A fitted model's guesses (not calculations)

We ran ML-r2SCAN+rVV10 with HSE06 band edges on a RuAl (110) contact to 1L SnO (remark: this method failed a lab check) and found that its electron Schottky barrier is 1.87 eV.
When a Sn (101) contact to 1L BiOBr is calculated with ML-r2SCAN+rVV10 with HSE06 band edges (remark: this method failed a lab check), the electron Schottky barrier is -0.35 eV.
We ran ML-r2SCAN+rVV10 with HSE06 band edges on a Ti (11-20) contact to 1L WSe2 (remark: this method failed a lab check) and found that its electron Schottky barrier is 0.69 eV.
When a 1T-TaS2 contact to 1L SnS is calculated with ML-r2SCAN+rVV10 with HSE06 band edges (remark: this method failed a lab check), the electron Schottky barrier is 1.80 eV.
When a Mo (110) contact to 1L ZrS3 is calculated with ML-r2SCAN+rVV10 with HSE06 band edges (remark: this method failed a lab check), the electron Schottky barrier is -0.04 eV.
When a Tl (0001) contact to 1L SnS2 is calculated with ML-r2SCAN+rVV10 with HSE06 band edges (remark: this method failed a lab check), the electron Schottky barrier is 0.15 eV.
We ran ML-r2SCAN+rVV10 with HSE06 band edges on a ZrSiTe contact to 1L ZrSe2 (remark: this method failed a lab check) and found that its electron Schottky barrier is 0.28 eV.
We ran ML-r2SCAN+rVV10 with HSE06 band edges on a Rh (111) contact to 1L SnS (remark: this method failed a lab check) and found that its electron Schottky barrier is 0.78 eV.